Approximate values: calculated results with some random noise added.

If approximate HSE is used for the Ge/Si0.25Ge0.75(001) heterojunction with O incorporated interstitially at the interface (impurity sheet density 1.59×10¹⁴ cm⁻²) (remark: the alloy is an ordered stand-in), the resulting E(interstitial in Si0.25Ge0.75 bulk) − E(main interface site) is about 0.0 eV.
Note on interstitial Br diffusion in polar orthorhombic HfO2 (q = -1) (remark: In r2SCAN a form with the displaced host atom further from the guest, or the host further rearranged, lies up to 0.3 eV below the lowest compact form): activation barrier for 3D migration (upper bound) with approximate r²SCAN is 2.69 eV.
The approximate r2SCAN (VASP, relaxed) result for the segregation energy relative to the bulk of As_Si at the a-Ti0.50Si0.50/Si contact (plane 3, site 4, 4 Si neighbours, sample 17) is about -0.31 eV.
The approximate HSE number for the metastable E(+2/+1) - E_VBM of the complex formed by the O interstitial and the O interstitial in 4H-SiC (remark: O_i–O_i(+2) can rearrange into a lower defect) is about 0.51 eV.
Note on Cr(110) on a KBr(110) substrate (remark: this method failed a lab check: a work of adhesion's change between two substrates): interfacial work of separation with approximate r2SCAN+rVV10 is 0.88 J/m².
In the case of zinc substituted for germanium or silicon at the interface of Ge grown on Si(110) (impurity sheet density 1.59×10¹⁴ cm⁻²), the segregation energy from bulk Ge from approximate r²SCAN is 0.1 eV.
The entry for a Σ11(113) grain boundary in Ir with O in hole 1 records the approximate r2SCAN (Ansatz, on a learned potential's structure, grain ang: 15, mesh ang: 48, relaxed ang: 10) ΔE_seg per defect as about -1.69 eV.
The segregation energy from bulk InP obtained with approximate r²SCAN for the Bi-on-As or Bi-on-P substitutional defect at the interface of In0.5Al0.5As on (001) InP (impurity sheet density 0.72×10¹⁴ cm⁻²) is about 0.0 eV.
System: Ge migration by the vacancy mechanism in Rh (Fm-3m, fcc, on Rh's site, paired with a vacancy of Rh); functional: approximate r²SCAN; 3D migration barrier: about 1.6 eV.
As for the CaF2(110)/InGaN2(100) [wurtzite (11-20)] heterojunction, the E_c(CaF2) - E_c(InGaN2) with approximate r2SCAN+rVV10 with HSE06 band edges comes out at 3.48 eV.
With exchange and correlation described by approximate HSE, the pairing energy (F_i⁻¹ + F_i⁻¹ ⇌ (F_i–F_i)⁻², energy cost of separating the pair) for interstitial F next to interstitial F in 4H-SiC (P63mc) is -0.50 eV.
With the approximate HSE functional, the E(+1/0) - E_VBM for the complex formed by a P-on-Si substitution and a Sc-on-Si substitution in 4H-SiC works out to about 0.30 eV.
Method: approximate r2SCAN+rVV10 with HSE06 band edges; property: E_v(IrF3) - E_v(Ba3As2O8); structure: R-3c IrF3(0001) on R-3m Ba3As2O8(0001); value: about 1.96 eV.
For a system consisting of ZnTe/AlSb on GaSb(110), the approximate HSE06 + SOC E_v(ZnTe) - E_v(AlSb) is about -0.5 eV.
The approximate r²SCAN migration energy in the (0 0 1) plane for interstitial Sn diffusion in 4H-SiC (q = +2) is about 3.62 eV.
Approximate r2SCAN (Ansatz, on a learned potential's structure, mesh ang: 32) puts the ΔE_seg per defect for Cu Σ11(113) GB + S_i (site 2) + O_Cu (tight site) in a ×2 cell at about -0.51 eV.
For a Σ3(111) CSL boundary in Cu hosting boron in interstitial void no. 1, approximate r2SCAN (Ansatz, relaxing) gives the ΔE_seg per defect as 0.02 eV.
Note that the approximate HSE pairing energy (neutral defects, energy cost of separating the pair) for the complex formed by a N-on-O substitution and a missing O atom in alpha-Al2O3 (No. 167) is about 1.90 eV.
